Crystal  Symmetry  System  Method  Remark  Result
tetragonal zinc chromium selenide (ZnCrSe2)  P4/mmm  -  ML-r2SCAN  without LO-TO splitting  maximum zone-center phonon frequency (no LO-TO splitting) 206 cm^-1
Cu2O (110) contacted by cubic TaN (100)  -  -  ML-r²SCAN+rVV10 with HSE06 band edges  this method failed a lab check  barrier height ΦBn 0.64 eV
tetragonal sodium samarium hydride (NaSmH4)  I41/a  (123) face  ML-r2SCAN  -  E_surf 0.54 J/m²
rhombohedral GeTe (11-20) contacted by TiAl3 (112)  -  -  ML-r²SCAN+rVV10 with HSE06 band edges  this method failed a lab check  barrier height ΦBn 0.53 eV
LaScO3/KTa0.75Sb0.25O3 heterojunction, strained to KTaO3 (001)  -  -  an ML model of a dielectric-dependent hybrid + SOC  this method failed a lab check  valence band offset ΔEv (positive if lower in KTa0.75Sb0.25O3) 0.31 eV
Ag (111) on a CeO2 (111) substrate  -  -  ML-r²SCAN+rVV10 with HSE06 band edges  -  barrier height ΦBn 0.84 eV
In0.5625Ga0.4375As0.875P0.125/In0.125Al0.3125Ga0.5625As0.5625Sb0.4375 heterojunction, strained to InP (001)  -  -  ML-HSE06 + SOC  this method failed a lab check  valence band offset ΔEv (positive if lower in In0.125Al0.3125Ga0.5625As0.5625Sb0.4375) -0.28 eV
In0.0625Al0.9375N/Al0.3125Ga0.6875N on ZnO(10−10)  -  -  ML-HSE06 + SOC  this method failed a lab check  conduction band offset ΔEc (positive if lower in In0.0625Al0.9375N) -0.52 eV
rhombohedral magnesium mercury sulfide (MgHgS2)  R-3m  (10-17) face  ML-r²SCAN+rVV10  -  E_surf 0.43 J/m²
Ag2O3 (110) grown on InGaSb2 (001) [zincblende (100)]  -  -  ML-r²SCAN+rVV10  this method failed a lab check  ideal work of separation 4.07 J/m²
LaNiPdSi  R3m  -  ML-r2SCAN  -  compression modulus 107 GPa
ZnTe (111)B contacted by HfB2 (10-11), coincidence cell 2  -  -  ML-r²SCAN+rVV10 with HSE06 band edges  this method failed a lab check  barrier height ΦBn 1.28 eV